Neural-network predictions for possibly hypothetical materials (not first-principles results).

Task: estimate the ML-r2SCAN result for Mg3Be2ZnSb6 (space group P-1).
Answer: heat of formation -0.1 eV atom⁻¹

Q: What does ML-r2SCAN+rVV10 give for Al4SnC4 (space group P63mc)?
A: The heat of formation is 0.0 eV atom⁻¹.